Estimated by a model fitted to DFT

surrogate HSE06 run on alpha-Ge, nearest-neighbor pair of a Mg atom occupying a Ge site and an Ag atom occupying a Ge site (remark: shallow levels aren't counted) finished: -1/-2 level relative to the VBM = 0.35 eV
ML-estimated r2SCAN run on wurtzite AlN, interstitial Ag atoms in the 0 charge state finished: activation energy for migration = 0.57 eV
ML-predicted HSE06 run on polar orthorhombic HfO2, Sc_Hf-Si_Hf complex finished: complex binding energy for total charge 0 = 0.35 eV
surrogate HSE06 run on 4H-SiC, nearest-neighbor pair of a tantalum atom occupying a silicon site and gallium on the carbon site (remark: shallow levels aren't counted) finished: ε(+1/0) referenced to the valence band edge = 0.77 eV
ML-predicted HSE06 run on Si-I, Li_i interstitial beside a Se_Si substitution (remark: shallow levels aren't counted) finished: transition level above valence band (+1/0) = 1.09 eV
ML-HSE06 run on theta-Al2O3, N_O-Ta_Al complex finished: energy released by the reaction N_O(-1) + Ta_Al(+1) → N_O–Ta_Al(0) = 1.24 eV
surrogate HSE06 run on 2H-MoS2, Re_Mo-Ti_Mo complex finished: binding energy of the complex formed via Re_Mo(+1) + Ti_Mo(-1) → Re_Mo–Ti_Mo(0) = 0.44 eV
estimated r2SCAN run on GaN in P63mc, W_Ga bound to a nearest-neighbour Ga vacancy in charge state 0, wurtzite finished: migration energy = 2.79 eV